Estimates, from a fitted model

Table. ML-estimated band-gap energy [electron volts].
RbScSe1.9S0.1O6 (P63mc, #186): 5.06
SnAs6Se10: 1.38
KVWO6: 2.73
As2Se2O9: 4.41
Na2HgGe2S6 (Cc): 2.68
K3LaCl6: 6.43
CrB2(SrO2)6: 2.50
Co2S3: 0.52
SrNd2Y2O7: 5.21
AgGa0.5In4.5Te8: 0.74
K0.92Cs0.08B3O5: 6.60
RbTl2In4Ag3S9: 1.89
Ge0.1Te0.2Pb0.9Se0.8: 0.25
Sn0.43Al0.57O2: 4.84
CdS0.59Se0.41: 2.02
CdInAgO3: 2.18
NaAgS: 1.68
Rb3Ag0.98Na0.02O2: 2.29
Cs2MgSn3Te8: 1.06
C0.99Se0.01: 4.60
K2RbTmCl6: 6.67
Rb3InP2: 1.25
ZnHg4SeS4: 0.93
Au3W(ClS2)3: 1.60
P0.8Bi1.2PbS4: 1.58
Ba3N2: 0.82
ErCuSe4: 1.09
SiGe2C: 1.41
Li0.5Zn0.5Ge1.2Ga0.8N3: 3.34
Cd0.69Hg0.31Se: 0.92
Ca3Ga2N4: 2.90
Ca0.9Mn0.1Nb4O8: 0.37